Surrogate-model predictions

[ML-r²SCAN+rVV10] I4/mmm Pt2Si(112) on P6/mmm YB2(11-20): W_sep = 3.46 J/m^2
[ML-r²SCAN+rVV10] P63/mmc K3Sb(10-10) on 6H SiC(0001)B: W_sep = 1.96 J/m^2
[ML-r²SCAN+rVV10] Ba3SnO(111) deposited on LaCd(100): W_sep = 1.53 J/m^2
[ML-r²SCAN+rVV10] P-62m TaN(10-10) on Pm-3m LaAlO3(110) (remark: this method failed a lab check: work of separation): W_sep = 3.01 J/m^2
[ML-r²SCAN+rVV10] P63/mmc Ta2GaC(0001) on P-3m1 La2O2S(0001) (remark: this method failed a lab check: work of separation): W_sep = 1.69 J/m^2
[ML-r²SCAN+rVV10] Fe3Al(100) deposited on RhTe(10-10): W_sep = 2.38 J/m^2
[ML-r²SCAN+rVV10] Cu2GeTe3(101) deposited on hexagonal ZnS(10-10) (remark: this method failed a lab check: work of separation): W_sep = 0.55 J/m^2
[ML-r²SCAN+rVV10] Ta2C(0001) deposited on α-W(100): W_sep = 5.7 J/m^2
[ML-r²SCAN+rVV10] Fm-3m Co2MnGe(111) on Pmmn Cu3Al(021): W_sep = 3.79 J/m^2
[ML-r²SCAN+rVV10] film of Zn(0001) on B-terminated MgB2(0001) (remark: this method has passed no lab check, and failed one on pairs that react): W_sep = 2.81 J/m^2
[ML-r²SCAN+rVV10] film of Cd(0001) on ZnO(10−10) (remark: this method failed a lab check: a work of adhesion's change between two substrates): W_sep = 0.88 J/m^2
[ML-r²SCAN+rVV10] LuMg(111) deposited on CaHBr(001) (remark: this method failed a lab check: work of separation): W_sep = 0.36 J/m^2
[ML-r²SCAN+rVV10] Rh(111) on YB6(111) (calcium hexaboride structure) (remark: this method has passed no lab check, and failed one on pairs that react): W_sep = 3.69 J/m^2
[ML-r²SCAN+rVV10] AgAlSe2(101) deposited on CuInTe2(001): W_sep = 0.63 J/m^2
[ML-r²SCAN+rVV10] Ni2B(101) deposited on hexagonal NbN(10-12): W_sep = 4 J/m^2
[ML-r²SCAN+rVV10] Pd3Te2(010) deposited on BaWO4(001) (remark: this method failed a lab check: work of separation): W_sep = 0.56 J/m^2
[ML-r²SCAN+rVV10] film of Tl(0001) on TiSi-terminated Ti5Si3(10−11) (remark: this method has passed no lab check, and failed one on pairs that react): W_sep = 1.55 J/m^2
[ML-r²SCAN+rVV10] ZnTe(100) deposited on RuSe2(100): W_sep = 0.99 J/m^2
[ML-r²SCAN+rVV10] film of CoAl(110) on W-terminated W2B(001) (remark: this method has passed no lab check, and failed one on pairs that react): W_sep = 5.12 J/m^2
[ML-r²SCAN+rVV10] Cu2MgSiSe4(010) deposited on Bi4O7(010): W_sep = 0.34 J/m^2
[ML-r²SCAN+rVV10] RbDyO2(10-14) deposited on TaRuSb(110): W_sep = 1.29 J/m^2
[ML-r²SCAN+rVV10] NdSe(100) deposited on Mo2B(211): W_sep = 2.28 J/m^2
[ML-r²SCAN+rVV10] Nb3Au(110) deposited on PtCoO2(0001): W_sep = 6.8 J/m^2
[ML-r²SCAN+rVV10] Ag3AsSe3(11-20) deposited on MoO3(100): W_sep = 0.3 J/m^2
[ML-r²SCAN+rVV10] Ni2B(211) deposited on Ni(111): W_sep = 4.49 J/m^2
[ML-r²SCAN+rVV10] SrPd5(10-10) deposited on Ti3SiC2(0001): W_sep = 5.12 J/m^2
[ML-r²SCAN+rVV10] VN(100) deposited on TlBr(110) (remark: this method failed a lab check: work of separation): W_sep = 0.57 J/m^2
[ML-r²SCAN+rVV10] Ir2Si(001) deposited on VB2(10-12): W_sep = 4.38 J/m^2
[ML-r²SCAN+rVV10] Pd(110) deposited on MgO2H2(0001) (remark: this method failed a lab check: work of separation): W_sep = 0.64 J/m^2
[ML-r²SCAN+rVV10] Re(10-11) deposited on Cu2O(111) (remark: this method failed a lab check: work of separation): W_sep = 3.11 J/m^2
[ML-r²SCAN+rVV10] Sr(10-11) deposited on La2Si2O7(001) (remark: this method failed a lab check: work of separation): W_sep = 1.12 J/m^2
[ML-r²SCAN+rVV10] Ti5Si4(101) deposited on Rh(110): W_sep = 5.51 J/m^2